Estimated by a model fitted to DFT

ML-predicted HSE predicts that P on Mo's site next to Sc on Mo's site in 2H-MoS2 [P63/mmc] has an association energy ((P_Mo-Sc_Mo)⁻ formed from P_Mo⁰ + Sc_Mo⁻, positive if bound) of 0.44 eV. ML-predicted HSE predicts that the complex formed by a Zn atom occupying a Sc lattice site and a K interstitial defect in bixbyite Sc2O3 has an association energy ((Zn_Sc-K_i)⁰ formed from Zn_Sc⁻ + K_i⁺, positive if bound) of 0.85 eV. ML-predicted HSE predicts that the complex formed by a F atom occupying an O lattice site and a S atom occupying an O lattice site in theta-Al2O3 has an association energy (Fermi energy at mid-gap, positive if bound) of 0.27 eV. ML-estimated HSE predicts that the complex formed by a B atom occupying a Si lattice site and a Hf atom occupying a Si lattice site in α-quartz SiO2 [P3_221] has an association energy (Fermi energy at mid-gap, positive if bound) of 0.31 eV. surrogate HSE predicts that interstitial K next to interstitial N in wurtzite ZnO [P63mc] has an association energy (Fermi energy at the conduction band edge, positive if bound) of 1.02 eV. surrogate HSE gives the complex formed by a Ba atom occupying a Zr lattice site and a P atom occupying a Zr lattice site in monoclinic ZrO2 an association energy ((Ba_Zr-P_Zr)⁺ formed from Ba_Zr⁰ + P_Zr⁺, positive if bound) of 1.54 eV. estimated HSE gives interstitial Cr next to interstitial H in diamond cubic Si [Fd-3m] an association energy ((Cr_i-H_i)⁰ formed from Cr_i⁺ + H_i⁻, positive if bound) of 1.61 eV. surrogate HSE gives the complex formed by a C atom occupying a N lattice site and a Ta atom occupying a Si lattice site in beta-Si3N4 an association energy ((C_N-Ta_Si)⁻ formed from C_N⁻ + Ta_Si⁰, positive if bound) of 0.11 eV. ML-estimated HSE gives the complex formed by a Cu atom occupying a Hf lattice site and a Mg atom occupying a Hf lattice site in baddeleyite-type HfO2 an association energy (Fermi energy at the conduction band edge, positive if bound) of -0.95 eV. ML-estimated HSE predicts that the complex formed by a Ni interstitial defect and an O interstitial defect in 2H-WSe2 has an association energy ((Ni_i-O_i)⁺ formed from Ni_i⁺ + O_i⁰, positive if bound) of 0.18 eV. surrogate HSE gives the complex formed by a Be atom occupying a Ti lattice site and a Ge atom occupying a Ti lattice site in anatase TiO2 [I4_1/amd] an association energy (Fermi energy at mid-gap, positive if bound) of 0.13 eV. estimated HSE predicts that the complex formed by an Y atom occupying an In lattice site and a Ni interstitial defect in InP has an association energy ((Y_In-Ni_i)²⁺ formed from Y_In⁰ + Ni_i²⁺, positive if bound) of 0.13 eV.